Estimates, from a fitted model

compound | ML-estimated bulk modulus [GPa]
Hg3Al1.99Cr0.01Si6O18 (P6/mcc): 135
Be0.2Hg0.8Te: 44.6
Ba2ZnO4: 85
Rb3La0.99Gd0.01Br6: 13.4
Si0.8Ge0.2H4: 5.5
Ce0.8Pr0.2Ni0.8Bi2: 74
nickel(II) metaphosphate (NiP2O6): 81
Ca0.6Cd0.4ZnSi2O6: 113